Machine-learning estimates, not calculations

Crystal & System & Functional & Remark & Ε(+3/+2) − E_V [eV] \\
\hline
crystalline InGaZnO4, with Ga and Zn ordered in rows & Ti_In substitution beside a Sn atom occupying a Zn site & ML-HSE06 & shallow levels aren't counted & 2.77 \\